In place of calculations or measurements, all entries below give a machine-learned model's estimate of what the named method would yield. Some random noise has been added.

In the surrogate r2SCAN+rVV10 description of the V(110)/Zr-ended 211 MAX-type Zr2SnC(0001) junction incorporating 0.56 ML of Mg (remark: this method has passed no lab check, and failed one on pairs that react), the separation energy per unit area (after relaxation, impurity kept on the side that minimizes the energy) is about 2.6 J/m2.
Evaluating the separation energy per unit area (after relaxation, impurity kept on the side that minimizes the energy) for the interface between Ni(111) and MgGa2O4(001) (spinel structure) containing Cl at a dose of 7.9e14 cm^-2 (remark: not checked against measurements) with surrogate r2SCAN gives 0.04 J/m2.
According to surrogate r2SCAN, the relaxed work of separation (impurity left on the energetically preferred surface) for O-ended delafossite-type PtCoO2(0001) covered first with F at 1/3 monolayer coverage and then with Au(001) (remark: not checked against measurements) equals 0.3 J/m2.
Method: surrogate r2SCAN+rVV10; property: relaxed separation work; structure: an overlayer of Sn(100) on rock salt-type TiN(001) with S at 11.2 atoms per nm² at the buried interface (remark: this method has passed no lab check, and failed one on pairs that react); value: 1.32 J/m².
For reference, the surrogate r2SCAN+rVV10 relaxed film-substrate work of separation for a film of Ag(001) on paratellurite-type TeO2(101) with 4.6 atoms of H per square nanometre at the interface (remark: this method failed a lab check: a work of adhesion's change between two substrates) is about 0.62 J/m2.
Based on surrogate r2SCAN, the relaxed work of separation for the Bi(0001)-on-molybdenum disilicide-type MoSi2(101) interface carrying 2.00 ML of S (remark: not checked against measurements) is estimated at 0.2 J/m².
The relaxed separation energy per unit area obtained with surrogate r2SCAN+rVV10 for Fe(110)/CuAl2-type Ni2B(101) with 4.7 atoms of F per square nanometre between film and substrate (remark: this method has passed no lab check, and failed one on pairs that react) is 2.9 J/m².
Modelling the Pd(001)/Sr-ended SrHfO3(101) (orthorhombic perovskite structure) interface after the addition of 6.0e14 C atoms per square centimetre (remark: this method failed a lab check: a work of adhesion's change between two substrates) with surrogate r2SCAN+rVV10, one finds that the interfacial work of separation is about 1.2 J/m².
Surrogate r2SCAN+rVV10 predicts the relaxed work of adhesion for Cr(110) on baddeleyite-type ZrO2(111) with 10.1 C atoms per square nanometre where the two meet (remark: this method failed a lab check: a work of adhesion's change between two substrates) to be about 0.8 J/m2.
